CaNb2Te4 (P2_1/c), (001) slab / ML-r²SCAN+D4 / ionization potential: 2.78 eV
Li2AgSbSe4 (I-4) / ML-r²SCAN+rVV10 (remark: without LO-TO splitting) / maximum zone-center phonon frequency (no LO-TO splitting): 337 1/cm
YAu3S3 (R-3c) / ML-r²SCAN+rVV10 (remark: without LO-TO splitting) / maximum zone-center phonon frequency (no LO-TO splitting): 378 1/cm
Ba3LiAl3Si6B2 (Cmmm) / ML-r2SCAN meta-GGA / ΔH_f: -0.30 eV per atom
Hf2V6Cr5Fe2Ge3 (I4/mmm) / ML-r2SCAN meta-GGA / ΔH_f: -0.21 eV per atom
YbGeF7 (P2_1), germanium interstitial (Ge_i) / ML-r²SCAN with HSE06 band edges (remark: further charges may be stable) / (+/0) donor level above the valence band: 4.81 eV
RbH2YO3Po (Cm) / ML-r2SCAN meta-GGA / CBM effective mass: 0.66 mₑ
Ho2FeB4O10 (P2_1/c) / ML-r2SCAN meta-GGA (remark: without LO-TO splitting) / maximum zone-center phonon frequency (no LO-TO splitting): 1144 1/cm
MoC(10-10) contact to CaNb2O6(110) / ML-r²SCAN+rVV10 with HSE06 band edges (remark: this method failed a lab check) / electron injection barrier: 1.65 eV
Na(110)/AlN(10−10) (wurtzite structure) interface / ML-r²SCAN+rVV10 (remark: this method failed a lab check) / work of separation W_sep: 0.96 J m-2
Co2B(110) contact to trigonal La2O3(0001) / ML-r²SCAN+rVV10 with HSE06 band edges (remark: this method failed a lab check) / electron injection barrier: 2.05 eV
amorphous SiO2/HfO2 with an oxide layer of 50% C and 50% Ti / ML-r2SCAN meta-GGA (remark: a learned potential made the glass; this method failed a lab check; the HfO2 is largely crystalline) / ΔV_T: -0.274 V
Al0.5625Ga0.4375As0.0625P0.9375/SiGe (Ge fraction 0.03125) heterojunction on a (110) GaAs substrate / ML-HSE06 + spin-orbit coupling (remark: this method failed a lab check) / valence band offset ΔE_v (positive if lower in the second layer): -0.53 eV
Si3SnGe4 (I222) / ML-r²SCAN+rVV10 / predicted VBM–CBM gap: 0.48 eV
LaAu2InGe (P4/nmm) / ML-r2SCAN meta-GGA / ΔH_f: -0.71 eV per atom
LiLa2Al20Ag2Pd7 (P2_1/c) / ML-r2SCAN meta-GGA / ΔH_f: -0.58 eV per atom